## P42/mnm MgH2(100) on P42/mnm SnO2(100)
ML-r2SCAN+rVV10 with HSE06 band edges results
barrier height for holes going from the film to the substrate: 0.7 eV

## I41/amd TiO2(112) on P-4m2 Si3Ge(112) [diamond structure (110)]
ML-r2SCAN+rVV10 with HSE06 band edges results
barrier height for holes going from the film to the substrate: -3.2 eV

## orthorhombic GeSe (100) on top of hexagonal ZnO (10-10)
ML-r2SCAN+rVV10 with HSE06 band edges results
barrier height for holes going from the film to the substrate: 2.0 eV

## cubic CaF2 (111) on top of orthorhombic InPO4 (010)
ML-r2SCAN+rVV10 with HSE06 band edges results
barrier height for holes going from the film to the substrate: -1.1 eV

## hexagonal Al5C3N (0001) on top of cubic ZnGa2O4 (110)
ML-r2SCAN+rVV10 with HSE06 band edges results
barrier height for holes going from the film to the substrate: 3.0 eV

## cubic RbCaF3 (100) on top of cubic RuTe2 (100)
ML-r2SCAN+rVV10 with HSE06 band edges results
barrier height for holes going from the film to the substrate: -3.2 eV

## tetragonal Ba2OTe (001) on top of tetragonal ZnSnAs2 (110)
ML-r2SCAN+rVV10 with HSE06 band edges results
barrier height for holes going from the film to the substrate: -0.5 eV

## cubic La2Hf2O7 (110) on top of cubic NaBr (110), lattice match 2
ML-r2SCAN+rVV10 with HSE06 band edges results
barrier height for holes going from the film to the substrate: 0.0 eV